## amorphous Ge–As–Te–S (38 at.% Ge, 10 at.% As, 46 at.% Te and 6 at.% S)
ML-r²SCAN+rVV10 results
remark: a learned potential made the glass
density: 5.19 g cm⁻³

## CrCo2Te4S2 (space group Pc)
ML-r²SCAN+rVV10 results
remark: without LO-TO splitting
highest-frequency Γ mode without LO–TO splitting: 355 cm^-1

## AgVAsO6 (space group C2/c)
ML-DFT-r2SCAN results
enthalpy of formation: -1.47 eV per atom

## Mg3Hg2Se5 (space group I-4m2), Se vacancy
ML-DFT-HSE06 results
remark: further charges may be stable
(0/-1) CTL above the VBM: 1.69 eV

## Na2TiHO2F4 (space group No. 5)
ML-DFT-r2SCAN results
estimated band-gap energy: 3.17 eV

## Sr6TiRu3VO18 (space group No. 146)
ML-SCAN results
enthalpy of formation: -2.52 eV per atom

## P2_1/c NdS2(011)/Fm-3m LiI(100)
ML-r²SCAN+rVV10 with HSE06 band edges results
remark: 4f levels left out
valence band offset Ev(NdS2) − Ev(LiI): 1.00 eV

## gadolinium(III) arsenate(100) surface (space group No. 141), from the bulk band edges
ML-DFT-r2SCAN results
ionization energy: 8.20 eV